Rough figures, taken from calculations and perturbed at random.

Within the approximate HSE06 + spin-orbit coupling approximation, the electron barrier from the first layer into the second for the InP/InxAl1−xAs (x = 0.6875) heterojunction, strained to In0.6875Al0.3125As (001) takes the value about -0.16 eV.
For a system consisting of Sc migration by the vacancy mechanism in Al2O3 (C2/m, θ-phase, on Al's site, paired with a vacancy of Al, charge -3), the approximate HSE06 hybrid DFT top of the highest hop in which the guest moves is 1.27 eV.
The entry for the Si0.5Ge0.5/Si(110) interface containing Li interstitials (1.19·10¹⁴ at./cm²) (remark: the alloy is an ordered stand-in) records the approximate HSE06 hybrid DFT segregation energy (from the interior of Si0.5Ge0.5) as about 0.0 eV.
The segregation energy per defect that approximate r2SCAN meta-GGA assigns to the (320) Σ13 coincidence-site-lattice boundary of tungsten with an interstitial boron atom in hole 1 is about -4.28 eV.
We consider the oxygen vacancy in θ-Al2O3 (C2/m), for which the approximate r2SCAN meta-GGA metastable transition level above valence band (+2/+1) is 2.38 eV.
Approximate HSE06 hybrid DFT transition level above valence band (+1/0) for a gallium atom occupying an aluminum lattice site complexed with a gallium atom occupying an aluminum lattice site in alpha-Al2O3 (R-3c): 0.01 eV.
Going by approximate LDA (VASP, on a learned potential's structure, mesh ang: 32), the segregation energy per defect for a Σ3(111) Rh GB with P inserted in cavity 1 should be about -0.1 eV.
Turning to nickel containing dissolved zirconium at 900 kelvin, the approximate r2SCAN meta-GGA free energy of segregation to grain boundaries amounts to about -1.4 eV.
With approximate HSE06 hybrid DFT, the transition level below conduction band (-1/-2) for the phosphorus vacancy complexed with a sulfur atom occupying a phosphorus lattice site in GaP (remark: S_P–v_P(-1) can rearrange into a lower defect; the host may rearrange around S_P–v_P(-1); S_P–v_P(-2) can rearrange into a lower defect; S_P–v_P can rearrange into a lower defect) is 0.11 eV.
Density functional theory with approximate HSE06 hybrid DFT puts the transition level below conduction band (+2/+1) for C on N's site next to Si on Al's site in wurtzite AlN (P63mc) at 5.45 eV.
Approximate HSE06 hybrid DFT segregation energy (from the interior of InP) for N in place of As or P at the interface of In0.5Al0.5As on InP(001) (1.43×10¹⁴ per cm²): -0.33 eV.
